Estimated by a model fitted to DFT

[ML-r²SCAN+rVV10] Pm-3m ScAl3(110) grown on Fm-3m ScB12(110): work of separation per unit area = 3.7 J/m2
[ML-r²SCAN+rVV10] Pm-3m LaPd3(100) grown on Fdd2 Y3Ge5(001): work of separation per unit area = 3.8 J/m2
[ML-r²SCAN+rVV10] Fd-3m LaNi2(100) grown on Cmcm VB(010): work of separation per unit area = 4 J/m2
[ML-r²SCAN+rVV10] Pnma Sn2S3(001) grown on Pnma GeSe(100): work of separation per unit area = 0.3 J/m2
[ML-r²SCAN+rVV10] P4/mmm PdHg(101) grown on Pnnm CuSe2(101): work of separation per unit area = 1 J/m2
[ML-r²SCAN+rVV10] Fm-3m Pd(100) grown on P6_3/mmc Ti2AlC(0001): work of separation per unit area = 5.8 J/m2
[ML-r²SCAN+rVV10] P6_3/mmc Ru(0001) grown on I4/mmm In(110): work of separation per unit area = 2.9 J/m2
[ML-r²SCAN+rVV10] Pnma Pd3B(001) grown on R-3m Ti5Al2C3(0001): work of separation per unit area = 4.4 J/m2
[ML-r²SCAN+rVV10] Pnma MoGe2(001) on I4/mmm In(001): work of separation per unit area = 2.3 J/m2
[ML-r²SCAN+rVV10] P4/mbm V3B2(110) grown on P4/nmm BaHCl(101) (remark: this method failed a lab check: work of separation): work of separation per unit area = 1.4 J/m2
[ML-r²SCAN+rVV10] Cu(111) on KBr(001) (rock salt type) (remark: this method failed a lab check: a work of adhesion's change between two substrates): interface separation energy = 0.4 J/m2
[ML-r²SCAN+rVV10] Re(0001) on YTaO4(−111) (M′-fergusonite type) (remark: this method failed a lab check: a work of adhesion's change between two substrates): interface separation energy = 1.5 J/m2
[ML-r²SCAN+rVV10] Fd-3m Si(100) grown on Fm-3m SnTe(110): work of separation per unit area = 1.1 J/m2
[ML-r²SCAN+rVV10] Cr(110) on ZrO2(100) (polar orthorhombic hafnia structure) (remark: this method failed a lab check: a work of adhesion's change between two substrates): interface separation energy = 2.2 J/m2
[ML-r²SCAN+rVV10] I4/mcm Ni2B(101) grown on I4_1/amd YSi2(101): work of separation per unit area = 3.8 J/m2
[ML-r²SCAN+rVV10] Pnma ZrPtGe(001) grown on Fm-3m Co(111): work of separation per unit area = 3.5 J/m2
[ML-r²SCAN+rVV10] Pm-3m ScRh3(100) grown on I4_1/amd YSi2(103): work of separation per unit area = 5.3 J/m2
[ML-r²SCAN+rVV10] Cmcm YSi(001) on P-43m Cu3VS4(110) (remark: this method failed a lab check: work of separation): work of separation per unit area = 1.6 J/m2
[ML-r²SCAN+rVV10] Pm-3m YPd3(100) on P4/nmm ThOS(001) (remark: this method failed a lab check: work of separation): work of separation per unit area = 1.7 J/m2
[ML-r²SCAN+rVV10] Fm-3m PbF2(110) on P63/mmc AgCoO2(10-10): work of separation per unit area = 0.5 J/m2
[ML-r²SCAN+rVV10] P6_3/mmc Tm(0001) grown on P6_222 NbSi2(0001): work of separation per unit area = 3.4 J/m2
[ML-r²SCAN+rVV10] P6_3/mcm Hf5Si3(0001) grown on Fm-3m PtSn2(111): work of separation per unit area = 3.1 J/m2
[ML-r²SCAN+rVV10] Al3Sc(111) on BaF2(110) (fluorite type) (remark: this method failed a lab check: a work of adhesion's change between two substrates): interface separation energy = 0.6 J/m2
[ML-r²SCAN+rVV10] P2_1/c As2S3(010) grown on Pbam PbZrO3(100): work of separation per unit area = 0.4 J/m2